Machine-learning estimates for materials that may not exist.

With ML-r2SCAN, we obtain for the (110) surface of TiWN2 in P4/mmm a γ_surf of 1.03 J m-2. With ML-r2SCAN, we obtain for the interchange of one Ti atom and one Ga atom in Ga2 O5 Ti1 in P21 (charge: 0) an antisite pair formation energy (nearby sites) of 0.28 eV. Calculations on B2 Bi1 Sc2 in Cmmm with ML-r2SCAN yield an estimated band-gap energy of 0.00 eV. With ML-r2SCAN+U, we obtain for ScTlFe2F10 in P-1 a mh* of 8.0 m_e. With ML-r2SCAN+rVV10, we obtain for Ba2 Mg1 Sb2 in Cmc21 (remark: without LO-TO splitting) a highest-frequency Γ mode without LO–TO splitting of 226 cm-1. With ML-r2SCAN, we obtain for Na1 Rh1 S2 in R-3m a low-frequency dielectric constant of 12.8. With ML-r2SCAN, we obtain for Fe–B–C glass (52 at.% Fe, 38 at.% B and 10 at.% C) (remark: a learned potential made the glass) a density of 6.64 g/cm^3. With ML-HSE06, we obtain for a (20-1)-oriented Ba2 Cr1 O6 P1 surface in C2/m (from the bulk band edges) an E_vac − E_VBM of 4.67 eV.